# ML estimates for real and hypothetical materials

compound, method, remark, result
"InP–Cd0.4375Mg0.5625S0.375Se0.625 heterointerface, strained to InP (001)", ML-HSE06 with spin–orbit coupling, this method failed a lab check, valence-band offset (InP minus Cd0.4375Mg0.5625S0.375Se0.625) 1.00 eV
"In0.4375Ga0.5625As0.875P0.125–GaSb heterointerface, strained to Ge (110)", ML-HSE06 with spin–orbit coupling, this method failed a lab check, valence-band offset (In0.4375Ga0.5625As0.875P0.125 minus GaSb) -1.02 eV
"GaSb–Hg0.5Zn0.1875Cd0.3125Se heterointerface, strained to Hg0.6875Mg0.3125Se (001)", ML-HSE06 with spin–orbit coupling, this method failed a lab check, valence-band offset (GaSb minus Hg0.5Zn0.1875Cd0.3125Se) 0.97 eV
Si0.40625Ge0.59375/Si0.09375Ge0.90625 on Si(001), ML-HSE06 with spin–orbit coupling, this method failed a lab check, valence-band offset (Si0.40625Ge0.59375 minus Si0.09375Ge0.90625) -0.33 eV
"InxGa1−xAs (x = 0.5)–InAs heterointerface, strained to GaSb (001)", ML-HSE06 with spin–orbit coupling, this method failed a lab check, valence-band offset (In0.5Ga0.5As minus InAs) 0.16 eV
In0.8125Ga0.1875As0.5625P0.4375/Cd0.6875Mg0.3125S0.625Se0.375 on CdS(110), ML-HSE06 with spin–orbit coupling, this method failed a lab check, valence-band offset (In0.8125Ga0.1875As0.5625P0.4375 minus Cd0.6875Mg0.3125S0.625Se0.375) 1.27 eV
InAs0.9375Sb0.0625/In0.8125Al0.1875As0.9375P0.0625 on InAs0.625P0.375(110), ML-HSE06 with spin–orbit coupling, this method failed a lab check, valence-band offset (InAs0.9375Sb0.0625 minus In0.8125Al0.1875As0.9375P0.0625) 0.28 eV
"InxGa1−xP (x = 0.5)–In0.5Al0.1875Ga0.3125P heterointerface, strained to Ge (110)", ML-HSE06 with spin–orbit coupling, this method failed a lab check, valence-band offset (In0.5Ga0.5P minus In0.5Al0.1875Ga0.3125P) 0.10 eV
"ZnxCd1−xTe (x = 0.0625)–CdS1−xTex (x = 0.6875) heterointerface, strained to CdTe (110)", ML-HSE06 with spin–orbit coupling, this method failed a lab check, valence-band offset (Zn0.0625Cd0.9375Te minus CdS0.3125Te0.6875) 0.10 eV
"InxGa1−xAs (x = 0.8125)–Si1−xGex (x = 0.875) heterointerface, strained to GaAs (001)", ML-HSE06 with spin–orbit coupling, this method failed a lab check, valence-band offset (In0.8125Ga0.1875As minus Si0.125Ge0.875) -0.18 eV
In0.75Al0.25As0.3125P0.125Sb0.5625/Cd0.75Mg0.25Te on CdTe(110), ML-HSE06 with spin–orbit coupling, this method failed a lab check, valence-band offset (In0.75Al0.25As0.3125P0.125Sb0.5625 minus Cd0.75Mg0.25Te) 0.69 eV
AlAs0.9375P0.0625/Al0.5Ga0.5As0.6875P0.3125 on In0.375Al0.625As(001), ML-HSE06 with spin–orbit coupling, this method failed a lab check, valence-band offset (AlAs0.9375P0.0625 minus Al0.5Ga0.5As0.6875P0.3125) -0.25 eV
"InxAl1−xN (x = 0.1875)–InxAl1−xN (x = 0.125) heterointerface, strained to Al0.1875Ga0.8125N (10−10)", ML-HSE06 with spin–orbit coupling, this method failed a lab check, valence-band offset (In0.1875Al0.8125N minus In0.125Al0.875N) 0.10 eV
"AlxGa1−xAs (x = 0.8125)–GaAs1−xPx (x = 0.1875) heterointerface, strained to GaP (001)", ML-HSE06 with spin–orbit coupling, this method failed a lab check, valence-band offset (Al0.8125Ga0.1875As minus GaAs0.8125P0.1875) -0.38 eV
"Zn0.125Cd0.6875Mg0.1875S–InxGa1−xP (x = 0.625) heterointerface, strained to GaAs (001)", ML-HSE06 with spin–orbit coupling, this method failed a lab check, valence-band offset (Zn0.125Cd0.6875Mg0.1875S minus In0.625Ga0.375P) -1.12 eV
In0.625Ga0.375As0.4375P0.5625/In0.1875Al0.8125As0.8125Sb0.1875 on AlAs(001), ML-HSE06 with spin–orbit coupling, this method failed a lab check, valence-band offset (In0.625Ga0.375As0.4375P0.5625 minus In0.1875Al0.8125As0.8125Sb0.1875) -0.10 eV
"In0.125Al0.6875Ga0.1875As–In0.125Al0.6875Ga0.1875As0.625Sb0.375 heterointerface, strained to In0.423Ga0.577As (110)", ML-HSE06 with spin–orbit coupling, this method failed a lab check, valence-band offset (In0.125Al0.6875Ga0.1875As minus In0.125Al0.6875Ga0.1875As0.625Sb0.375) -0.39 eV
"AlxGa1−xP (x = 0.5625)–Al0.625Ga0.375As0.5P0.5 heterointerface, strained to GaAs0.625P0.375 (001)", ML-HSE06 with spin–orbit coupling, this method failed a lab check, valence-band offset (Al0.5625Ga0.4375P minus Al0.625Ga0.375As0.5P0.5) -0.16 eV
"AlAs1−xSbx (x = 0.8125)–In0.0625Al0.9375As0.5625Sb0.4375 heterointerface, strained to InAs (001)", ML-HSE06 with spin–orbit coupling, this method failed a lab check, valence-band offset (AlAs0.1875Sb0.8125 minus In0.0625Al0.9375As0.5625Sb0.4375) 0.10 eV
"InxGa1−xAs (x = 0.125)–Si1−xGex (x = 0.25) heterointerface, strained to InP (001)", ML-HSE06 with spin–orbit coupling, this method failed a lab check, valence-band offset (In0.125Ga0.875As minus Si0.75Ge0.25) -0.07 eV
Zn0.0625Cd0.9375Te/Hg0.1875Mg0.8125Te on CdTe(001), ML-HSE06 with spin–orbit coupling, this method failed a lab check, valence-band offset (Zn0.0625Cd0.9375Te minus Hg0.1875Mg0.8125Te) 0.40 eV
"In0.1875Al0.125Ga0.6875As–Al0.5625Ga0.4375As0.4375Sb0.5625 heterointerface, strained to GaAs (001)", ML-HSE06 with spin–orbit coupling, this method failed a lab check, valence-band offset (In0.1875Al0.125Ga0.6875As minus Al0.5625Ga0.4375As0.4375Sb0.5625) -0.49 eV
"AlAs1−xSbx (x = 0.9375)–AlSb heterointerface, strained to GaSb (001)", ML-HSE06 with spin–orbit coupling, this method failed a lab check, valence-band offset (AlAs0.0625Sb0.9375 minus AlSb) -0.04 eV
"ZnxCd1−xSe (x = 0.3125)–In0.5Al0.5As0.875Sb0.125 heterointerface, strained to Zn0.5625Cd0.4375Se (110)", ML-HSE06 with spin–orbit coupling, this method failed a lab check, valence-band offset (Zn0.3125Cd0.6875Se minus In0.5Al0.5As0.875Sb0.125) -0.81 eV